Machine-learning estimates, not calculations

1. zinc-blende GaAs, K_i defect and Na at a site normally held by Ga on neighbouring sites: estimated HSE06 fixed-charge binding energy (q = -1) 0.82 eV
2. rutile TiO2, Nb at a site normally held by Ti and substitutional Ta on the Ti site side by side: estimated HSE06 pair binding energy for a Fermi level at the host's own trapped hole's level -0.03 eV
3. rock-salt MgO, In atom occupying a Mg site next to a Sn_Mg substitution: surrogate HSE06 complex binding energy with E_F at the conduction band's bottom 0.6 eV
4. InGaZnO4 (P2/m), nearest-neighbor pair of In replacing an O atom and Ag in place of one Ga atom, an ordered alloy: ML-predicted HSE06 charge-neutral pair binding energy 4.43 eV
5. m-HfO2, vanadium in an interstitial position next to a Te substitutional on O: surrogate hybrid DFT (HSE06) E_bind ((Te_{O}-vanadium_{i})•• from Te_{O}× + vanadium_{i}••, energy cost of separating the pair) 0.53 eV
6. zinc-blende SiGe, F_Ge substitutional defect and the B-on-Si substitution side by side, an ordered alloy: estimated HSE06 pair binding energy at total charge 0 0.82 eV
7. monoclinic ZrO2, nearest-neighbour configuration of a single W atom replacing Zr and the Sr_Zr substitutional defect: ML-predicted HSE06 binding energy (positive if they attract) (Sr_Zr(-2) + W_Zr(+2) → Sr_Zr–W_Zr(0)) 1.13 eV
8. α-Al2O3, N interstitial with a single Zn atom replacing Al as its nearest neighbour: estimated HSE06 binding energy in the neutral charge state 2.55 eV
9. germanium, C at a site normally held by Ge in the first coordination shell of one Ge atom in an interstitial position: ML-HSE06 neutral-state association energy 1.18 eV
10. β-Ga2O3, S_O-C_i complex: ML-predicted HSE06 pair binding energy (S_O(0) + C_i(+2) → S_O–C_i(+2)) -0.02 eV
11. cubic BAs (F-43m), nearest-neighbor pair of Ni substituting for B and La at a B site: estimated HSE06 energy lowering upon pairing, La_B(0) + Ni_B(+1) → La_B–Ni_B(+1) 0.29 eV
12. tetragonal rutile SnO2, complex of substitutional Sb on the Sn sublattice and Si substituting for Sn: estimated HSE06 energy gain upon Sb_Sn(+1) + Si_Sn(0) → Sb_Sn–Si_Sn(+1) 0.11 eV
13. rhombohedral perovskite LaAlO3, Na on Al's site next to Re on Al's site: surrogate HSE06 charge-conserving binding energy for Na_Al(-2) + Re_Al(0) → Na_Al–Re_Al(-2) 0.15 eV
14. zinc-blende SiC, one Pd atom in place of a host Si atom directly beside O at a site normally held by C: surrogate HSE06 energy released by the reaction O_C(+1) + Pd_Si(-1) → O_C–Pd_Si(0) 3.27 eV
15. wurtzite GaN, nearest-neighbor pair of a Cr_i interstitial and a Li atom occupying a Ga site: ML-predicted HSE06 binding energy of the -1 complex 2.11 eV
16. C (Fd-3m), single Y atom replacing C adjacent to a single Ge atom replacing C: ML-predicted HSE06 binding energy for all-neutral constituents 0.06 eV
17. hexagonal BN, nearest-neighbor pair of an iron interstitial and a vacant nitrogen site: ML-HSE06 binding energy when E_F lies at mid-gap 2.12 eV
18. 2H-MoS2 (P63/mmc), nearest-neighbor pair of O at a S site and Al in place of one Mo atom: ML-estimated HSE06 binding energy (positive if they attract) (Fermi level at the conduction band's bottom) 0.26 eV
19. HfSiO4 (I41/amd), V_Hf vacancy paired with a missing O atom: surrogate HSE06 binding energy of the -2 complex 3.71 eV
20. A-type La2O3, nearest-neighbour pair of an extra Cr atom between lattice sites and P on the O sublattice: ML-estimated HSE06 energy released by the reaction P_O(-1) + Cr_i(-2) → P_O–Cr_i(-3) 0.34 eV
21. wurtzite AlN, Zr in place of one Al atom beside O at a N site: ML-predicted HSE06 equilibrium binding energy at the conduction band's bottom 1.5 eV
22. c-In2O3, complex of Te on the O sublattice and substitutional Nb on the In site at nearest-neighbour separation: ML-estimated HSE06 binding energy (positive if they attract) (Nb_In(+2) + Te_O(+2) → Nb_In–Te_O(+4)) -0.86 eV
23. cubic GaP, S_P substitution paired with zirconium replacing a gallium atom: surrogate HSE06 fixed-charge binding energy for S_P(+1) + Zr_Ga(+1) → S_P–Zr_Ga(+2) -0.32 eV
24. Si2N2O (Cmc21), complex of C occupying one O site and Ni occupying one Si site at nearest-neighbour separation: ML-estimated HSE06 neutral binding energy 2.48 eV